Estimated by a model fitted to DFT

WC-type MoP(10-11) on top of orthorhombic InOF(101); ML-r2SCAN+rVV10 (remark: this method failed a lab check: work of separation); work of separation per unit area 1.63 J m⁻²